Values estimated by a neural network for possibly hypothetical materials.

ML-DD-RSH-CAM gives Ag vacancy in Ag2MgSiSe4 in I-4 (remark: further charges may be stable) an acceptor level (0/-) above E_v of 0.20 eV.

ML-DFT-r2SCAN gives C29Co11Fe45Ta15 glass (remark: a learned potential made the glass) a per-atom formation energy of 0.14 eV per atom.